# Approximate values from a learned model for materials that may not exist (not calculations)

ML-r2SCAN+rVV10 run on ZrSiS(001) on MoSi₂(101) (remark: this method failed a lab check) finished: work of separation = 0.8 J/m²
ML-r²SCAN run on GaSbS₄ (space group P2₁/c, No. 14) finished: static k value = 12
ML-PBEsol+U run on Eu₃AuO₆ (space group P-1, No. 2) finished: static k value = 17
ML-r2SCAN+D3 run on a-As₁₆Ge₆₄Se₁₃Te₇ (remark: a learned potential made the glass) finished: formation energy per atom (ΔEf) = 0.0 eV per atom